Estimates, from a fitted model

For each compound: ML-estimated band gap [electron volts]; ML-estimated modulus of rigidity [gigapascals]; ML-estimated Vickers hardness H_V [HV]; ML-estimated volume per atom [Å³]
Cd0.15Hg0.85Se | 0.55 15 47.5 28.1
Ag0.13Cs0.87GaSe2 | 2.29 10 155 31.7
TlFe3In6SbS14 | 1.29 21 262 22.6
Ga8NiGe3Te2P6 | 1.10 40 616 21.0
Tm(NaS)3 | 3.42 22 148 22.6
HoCd3P3 (P6_3/mmc) | 1.06 36 374 22.7
HoPdSb | 0.21 46 493 22.8
ordered Al0.5Ga0.5Sb | 1.20 32 418 28.6